Estimated by a model fitted to DFT

crystal  symmetry  system  theory  result
Sc2O3  -  0 state of S on O moving with a neighbouring V_O, bixbyite  estimated r2SCAN  hopping barrier for long-range diffusion 3.06 eV
rutile GeO2  -  interstitial W atom, q = 0  surrogate r2SCAN  migration barrier 1.82 eV
SiC  F-43m  Co_Si + V_Si complex, q = +2, 3C  surrogate r2SCAN  migration barrier 5.48 eV
zinc-blende ZnSe  -  interstitially diffusing P, q = +3  ML-predicted HSE06  activation energy for migration 1.25 eV
Y2O3  -  S(i)^-2, bixbyite  estimated r2SCAN  migration energy 1.71 eV
GaP  F-43m  vacancy-mediated O diffusion, zinc-blende, on P's site, paired with a vacancy of P, charge +2  estimated HSE06  migration barrier 2.74 eV
HfO2  P21/c  P_O–V_O pair carrying total charge -1, monoclinic  ML-estimated r2SCAN  rate-limiting migration barrier 3.1 eV
ZrO2  P21/c  -5 state of Zr-site Fe with an adjacent Zr vacancy, monoclinic  surrogate HSE06  migration barrier 2.21 eV
HfSiO4  I41/amd  migration of interstitial Se, zircon-type, charge +2  estimated r2SCAN  hopping barrier for long-range diffusion 0.88 eV
ZnS  F-43m  interstitial Ti diffusion, zinc-blende, charge 0  estimated r2SCAN  kinetic barrier to long-range diffusion 1.19 eV
Pt  Fm-3m  Fe(Pt) diffusing via V(Pt), fcc  surrogate r2SCAN  migration enthalpy 1.29 eV
zinc-blende GaSb  -  Mo in interstitial configuration in the +2 charge state  surrogate r2SCAN  migration barrier 1.13 eV
wurtzite BeO  -  -2 state of vacancy-assisted Te on O sites (with V_O)  ML-predicted r2SCAN  migration barrier 5.75 eV
SnO2  P42/mnm  Ta migration by the interstitial mechanism, rutile, charge +2  ML-estimated r2SCAN  migration barrier 1.35 eV
zinc-blende BAs  -  -1 state of mobile interstitial Au  ML-estimated r2SCAN  kinetic barrier to long-range diffusion 1.26 eV
CdTe  F-43m  ruthenium migration by the interstitial mechanism, zinc-blende, charge +2  ML-r2SCAN  migration energy 0.94 eV
AlN  P63mc  Mn migration by the interstitial mechanism, wurtzite, charge 0  estimated r2SCAN  migration enthalpy 1.22 eV
GaAs  -  -4 state of Ba(Ga) diffusing via V(Ga), zinc-blende  estimated HSE06  migration barrier 2.47 eV
InGaZnO4  P2/m  vanadium diffusing interstitially, ordered crystalline, q=+2  surrogate r2SCAN  migration barrier 1.14 eV
Si  -  N substituting Si and migrating via a Si vacancy in the +2 charge state, diamond-cubic  estimated r2SCAN  migration enthalpy 2.72 eV
AlAs  F-43m  substitutional C on the As sublattice diffusing with a As vacancy with charge 0, zinc-blende  ML-estimated HSE06  migration barrier 2.64 eV
YOF  -  La in interstitial configuration [+3], rhombohedral  ML-HSE06  migration energy 2.43 eV
Al2O3  -  P(i)^+1, θ-phase  surrogate r2SCAN  migration energy 0.74 eV
ZnTe  F-43m  migration of interstitial La, zinc-blende, charge +3  estimated r2SCAN  hopping barrier for long-range diffusion 1.26 eV
ZnO  -  Ru_i in the +4 charge state, wurtzite  surrogate r2SCAN  activation energy for migration 1.57 eV
GaN  -  Re(Ga) diffusing via V(Ga) [-4], wurtzite  ML-estimated HSE06  diffusion barrier 2.38 eV
bulk 2H-WSe2  -  interstitially diffusing Ge in charge state +2  ML-predicted r2SCAN  rate-limiting migration barrier 1.39 eV
YF3  -  mobile interstitial Pt in the 0 charge state, orthorhombic  ML-r2SCAN  energy barrier for diffusion (excluding formation) 1.14 eV
fcc Ir  -  In on the Ir site paired with a Ir vacancy  ML-estimated r2SCAN  hopping barrier for long-range diffusion 2.66 eV
Ge  Fd-3m  C in interstitial configuration in the +2 charge state, diamond-cubic  ML-estimated r2SCAN  migration barrier 0.65 eV
Ti  -  vacancy-mediated Ca_Ti (V_Ti partner), hcp  ML-r2SCAN  migration barrier 0.92 eV